## SrCu2GeO4 (I-4m2, tetragonal), strontium-site lithium (Li(Sr))
ML-r2SCAN with HSE06 band edges results
remark: further charges may be stable
acceptor ionization energy (−1/0): 0.61 eV